Predictions of a model fitted to DFT for real and hypothetical materials

[ML-r²SCAN] Cu4 O10 Se3 (space group No. 2): energy difference between the first and second conduction bands = 0.04 eV
[ML-r²SCAN] La2Ir2Al (space group Cmce): ε2^inter(0.5 eV) = 66